Machine-learning estimates, not calculations

formula  symmetry  system  functional  result
monoclinic hafnium oxide  No. 14  W–W complex (W_Hf–W_Hf)  ML-predicted HSE06 hybrid DFT  binding energy (positive if they attract) (W_Hf(+2) + W_Hf(+2) → W_Hf–W_Hf(+4)) -0.59 eV
SiC  P63mc  La migration by the vacancy mechanism, 4H, on Si's site, paired with a vacancy of Si, charge +3  ML-predicted HSE06 hybrid DFT  migration barrier 5.38 eV